Output of a DFT surrogate for materials that may not exist (not calculations).

Compound & Symmetry & Case & Functional & Remark & Result \\
\hline
ML HfS2 supported on RhTe2 & - & - & ML-r2SCAN+rVV10 with HSE06 band edges & this method failed a lab check & Schottky barrier Φn 0.33 eV \\
Ca2MgZnTe4 & C2221 & - & ML-r2SCAN+rVV10 & - & shear elastic modulus 15.9 GPa \\
Y2Au4Sn3 & P-3m1, #164 & - & ML-DFT-r2SCAN & - & bare plasma frequency ωpl 4.13 eV \\
Zn4N2ClF & I-42m & - & ML-r2SCAN+rVV10 & - & formation energy per atom -0.79 eV/atom \\
ZnWO4 & P2/c, #13 & - & ML-DFT-HSE06 & without LO-TO splitting & highest optical phonon frequency at Γ 917 1/cm \\
SrSnO3/CaSnO3 heterostructure on a (001) NaNbO3 substrate & - & - & an ML model of a dielectric-dependent hybrid + SOC & this method failed a lab check & Ev(SrSnO3) - Ev(CaSnO3) 0.06 eV \\
RbAg2TaCl8 & P-1 & - & ML-r2SCAN+rVV10 & - & average electron effective mass 2.43 m_0 \\
Fr3CrF6 & Fm-3m & (100) surface, from the bulk band edges & ML-r2SCAN+U & - & ionization energy 4.39 eV \\
Na2CrO4 & Fddd & - & ML-DFT-r2SCAN & - & bulk elastic modulus 42.5 GPa \\
a-La27.2Al5.8Si5.8O61.2 & - & - & ML-DFT-r2SCAN & a learned potential made the glass & ΔEf -3.47 eV/atom \\
a-Zr21.2Ge10.6Zn2.4O65.9 & - & - & ML-r2SCAN+rVV10 & a learned potential made the glass & mass per unit volume 5.13 g/cm³ \\
double perovskite La2NiTiO6 & - & - & ML-r2SCAN+U+rVV10 & - & bulk elastic modulus 177 GPa \\
amorphous FeZrYSi alloy (atomic ratio Fe:Zr:Y:Si = 53:11:11:25) & - & - & ML-DFT-r2SCAN & a learned potential made the glass & mass per unit volume 6.11 g/cm³ \\
ordered Rb2.5Na0.5As & P63/mmc, #194 & S incorporated on the As sublattice (SAs) & ML-DFT-HSE06 & further charges may be stable & charge-state transition level (-1/0) referenced to the VBM 0.95 eV \\
Sc5Si3 contact to 3C-SiC(110) & - & - & ML-r2SCAN with HSE06 band edges & this method failed a lab check & Schottky barrier Φn 0.41 eV \\
P63/mmc Ti(10-11) on Fm-3m CdF2(111) & - & - & ML-r2SCAN+rVV10 with HSE06 band edges & this method failed a lab check & Schottky barrier Φn 0.18 eV \\
NiGa contact to Si(001), with interfacial Te & - & - & ML-DFT-r2SCAN & - & interface energy per unit area 0.84 J/m^2 \\
Ca(VO)2(TiO4)2 & P21/c & - & ML-r2SCAN+U & - & estimated band gap Eg 2.83 eV \\
CuZnGaSe3 & Cm, #8 & N incorporated on the Se sublattice (NSe) & ML-DD-RSH-CAM & further charges may be stable & charge-state transition level (-1/0) referenced to the VBM 0.44 eV \\
amorphous Hf73Ga19Si8 oxide & - & - & ML-r2SCAN+rVV10 & a learned potential made the glass & mass per unit volume 8.22 g/cm³ \\
antifluorite Ca2Ge & - & temperature: 300 & ML-DFT-r2SCAN & - & average lattice thermal conductivity κL at 300 K without isotope scattering (Boltzmann transport equation, r2SCAN) 6.7 W/m·K \\
RhTe2 contact to SiGe(110) & - & - & ML-DFT-r2SCAN & - & interface energy per unit area 0.47 J/m^2 \\
V2B3 on Si(111) & - & - & ML-r2SCAN with HSE06 band edges & this method failed a lab check & Schottky barrier Φn 0.57 eV \\
Rb4Ba3CrFeNi3O14(001) surface & Pmc21, #26 & from the bulk band edges & ML-DFT-HSE06 & - & ionization energy 4.30 eV \\